Machine-learning estimates, not calculations

With ML-estimated HSE06, we obtain for the 0 state of diffusing Co interstitials in SiC (3C) a kinetic barrier to long-range diffusion of 1.74 eV.